Estimates for ideal, clean interfaces

cubic Ca(110)/antifluorite Na2O(110) interface | estimated r2SCAN+rVV10 (remark: this method failed a lab check: work of separation) | work of interfacial separation: 1.51 J/m2
face-centered cubic Al(111)/tetragonal Ni2B(110) interface | estimated r2SCAN+rVV10 | work of interfacial separation: 4.26 J/m2
P-3m1 Ti2O(10-10) on I-42d AgGaTe2(110) | estimated r2SCAN+rVV10 (remark: this method failed a lab check: work of separation) | work of interfacial separation: 2.59 J/m2
cubic Ta3Al2C(110)/cubic Na2Se(110) interface | estimated r2SCAN+rVV10 (remark: this method failed a lab check: work of separation) | work of interfacial separation: 1.14 J/m2